Neural-network predictions for materials that may not exist:

ML-r2SCAN+rVV10 run on monolayer MoTe2 on AuIn2(111) finished: unrelaxed work of separation = 0.46 J/m²